Estimates, from a fitted model

For each compound: ML-estimated average volume per atom [Å³]; ML-estimated formation energy [eV/atom]; ML-estimated Debye temperature [kelvin]
KPbVO4 (Pnma) is 16.8 -2.11 247
PrN0.8As0.2 is 19.6 -1.55 339
Cs4Bi4S3BrCl9 is 33 -1.35 151
VOs4As12 is 17.2 -0.27 356
Cs3H5Co is 23 -0.25 146
HfCr5P3 (P2_1/m, monoclinic) is 13.0 -0.64 502
Er2CuSe2S2O14 (P-1, triclinic) is 13.1 -1.98 344
MoSnO4 is 11.6 -1.94 531